Machine-learning estimates, not calculations

Q: What does ML-HSE06 give for the complex formed by an In atom occupying a Hf lattice site and interstitial Be in ferroelectric orthorhombic HfO2?
A: The pair binding energy (In_Hf^- + Be_i^0 -> (In_Hf-Be_i)^-, energy cost of separating the pair) is 0.25 eV.